Neural-network predictions for materials that may not exist:

ML-r2SCAN+U and HSE06 predicts that CrCu₂Fe₂O₈W (space group P4₁22, no. 91) has a refractive index (RI) of 2.45.
ML-HSE06 predicts that Al₂GeNb₃RhSb₂ (space group F4̄3m, no. 216) has a refractive index (RI) of 4.58.
ML-PBEsol+U gives CaO₈Sb₃ (space group Cm, no. 8) a refractive index (RI) of 2.17.
ML-r2SCAN and r2SCAN+rVV10 gives AgCl₄Ga (space group P2₁2₁2₁, no. 19) a refractive index (RI) of 1.75.
ML-r2SCANh, of the electrons alone, at long wavelengths predicts that LiScCoSb (space group F-43m) has a refractive index (RI) of 4.29.
ML-HSE06 gives La16TiCdGaO39 (space group Pc) a refractive index (RI) of 2.03.
ML-r2SCAN, of the electrons alone, at long wavelengths gives O₇Sr₂Ta₂ (space group Cc, no. 9) a refractive index (RI) of 2.06.
ML-PBEsol+U gives HfInCO5 (space group P21/c) a refractive index (RI) of 2.05.
ML-r2SCAN gives CuP2 (space group Pna21) a refractive index (RI) of 3.68.
ML-HSE06, of the electrons alone, at long wavelengths gives Na3LaTi2Ta2O12 (space group Pn-3) a refractive index (RI) of 2.20.
ML-r2SCAN and r2SCAN+rVV10 predicts that In10Te10Se3O2 (space group Pccm) has a refractive index (RI) of 2.77.
ML-HSE06 predicts that Sc2GeTeS3 (space group Cmcm) has a refractive index (RI) of 3.17.